Within ML-r²SCAN, MoRh5Pt2 (Pbam, orthorhombic) is found to have an E_form of -0.18 eV atom⁻¹. Iodine at the tellurium position in BTeF (P21/m, monoclinic) was studied in ML-DD-RSH-CAM (remark: further charges may be stable), where its charge-state transition level (+/0) referenced to the VBM equals 1.83 eV. Within ML-r²SCAN, (Be,Ti)Ox-inserted amorphous SiO2/HfO2 (inserted cations: 75% Be, 25% Ti) (remark: a learned potential made the glass; this method failed a lab check; the HfO2 is largely crystalline) is found to have a change in threshold voltage of 0.117 V. Ba6Mg4Mn5Se15 (P-6m2, hexagonal) was studied in ML-r2SCAN+rVV10 (remark: without LO-TO splitting), where its highest optical phonon frequency at Γ equals 304 cm^-1. Fe3RbC (R-3, rhombohedral) was studied in ML-r²SCAN, where its bulk modulus B0 equals 66 GPa. Within ML-r²SCAN, CrMnRu2 (Amm2, orthorhombic) is found to have an E_form of 0.03 eV atom⁻¹. Within ML-r²SCAN, Ni2HfO4 (Pnma, orthorhombic) is found to have an average LTC at room temperature excluding isotope scattering, from r2SCAN Boltzmann transport calculations of 5.7 W/m·K. the antimony(0001)/ML tungsten disulfide contact was studied in ML-r2SCAN+rVV10 with HSE06 band edges (remark: this method failed a lab check), where its n-type SBH equals 0.40 eV. Antimony at the germanium position in magnesium metagermanate (C2/c, monoclinic) was studied in ML-HSE06 (remark: further charges may be stable), where its charge-state transition level (0/−) referenced to the VBM equals 3.59 eV. Substitutional boron in silicon (Fd-3m, cubic) was studied in ML-HSE06 (remark: further charges may be stable), where its charge-state transition level (0/−) referenced to the VBM equals 0.05 eV. a-Hf0.63La0.26Si0.11Ox was studied in ML-r²SCAN (remark: a learned potential made the glass), where its ε(0) equals 18.7. Within ML-HSE06, Ba24NiW7O48 (P1, triclinic) is found to have an estimated bandgap of 1.93 eV. Within ML-r2SCAN+rVV10 with HSE06 band edges, BeO2H2(011) with a trinickel phosphide (110) overlayer, coincidence cell 3 (remark: this method failed a lab check) is found to have an n-type SBH of 2.88 eV. Within ML-r2SCAN+rVV10, the Ru-terminated ruthenium monosilicide (111)–iron(110) interface (remark: this method failed a lab check) is found to have a work of separation of 4.03 J/m2. Within ML-r2SCAN+rVV10, the tantalum diselenide/ML tin monosulfide contact is found to have an unrelaxed work of adhesion of 0.38 J/m2. Within ML-r²SCAN, MgFeAlSbTe3 (Pc, monoclinic) is found to have a shear elastic modulus of 21.7 GPa. Within ML-HSE06 on a learned potential's paths, tungsten vacancy hopping in Sn7WO16 (C2, monoclinic) (ion charge: 2, path: the easiest) is found to have an activation energy for migration of 3.29 eV. Ca2Zn2Bi3 (C2/c, monoclinic) was studied in ML-r2SCAN+rVV10, where its shear elastic modulus equals 20.6 GPa. KLaTiS4 (P21/m, monoclinic) was studied in ML-r2SCAN+rVV10, where its electron effective mass equals 2.13 m_0. GdYH2O2 (P4/nmm, tetragonal) was studied in ML-HSE06, where its estimated bandgap equals 3.54 eV. Within ML-r²SCAN, VSi2 on GaAs(110) is found to have an interface energy of 1.65 J/m2. Within ML-r2SCAN with HSE06 band edges, nitrogen at the sulfur position in ordered Mg0.25Hg0.5Cd0.25S (I-42m, tetragonal) (remark: further charges may be stable) is found to have a charge-state transition level (0/−) referenced to the VBM of 0.65 eV. Lead at the tellurium position in ordered ZnTe0.5S0.5 (Cm, monoclinic) (in the growth limit that most favours this defect) was studied in ML-r2SCAN with HSE06 band edges (remark: further charges may be stable), where its midgap formation energy equals 2.08 eV. Within ML-r2SCAN+rVV10 with HSE06 band edges, Sb(0001) on La2O3(0001) (A-type sesquioxide structure) is found to have an n-type SBH of 3.14 eV.